{"formula": "Ta2Si21Te9Se36", "sg": "Ibam", "xc": "ML-HSE06 hybrid DFT", "static relative permittivity": 6.38}
{"formula": "orthorhombic BaLaAgS3", "sg": "Cmcm", "xc": "ML-r2SCAN and r2SCAN+rVV10", "static relative permittivity": 14.9}
{"formula": "cubic Ba2Ge3O8", "sg": "P-43m", "xc": "ML-r2SCAN meta-GGA", "static relative permittivity": 9.0}
{"formula": "orthorhombic CaZnO2", "sg": "Pna21", "xc": "ML-r2SCAN meta-GGA", "static relative permittivity": 8.8}
{"formula": "cubic CaSrTiSnO6", "sg": "F-43m", "xc": "ML-PBE0", "static relative permittivity": 47.3}
{"formula": "monoclinic Sb2S3", "sg": "C2/m", "xc": "ML-r2SCAN and r2SCAN+rVV10", "static relative permittivity": 47.9}
{"formula": "tetragonal Y3Au3Sb4", "sg": "P4/mmm", "xc": "ML-r2SCAN meta-GGA", "static relative permittivity": 30.6}
{"formula": "orthorhombic CaGa2Po4", "sg": "Fddd", "xc": "ML-r2SCANh", "static relative permittivity": 17.7}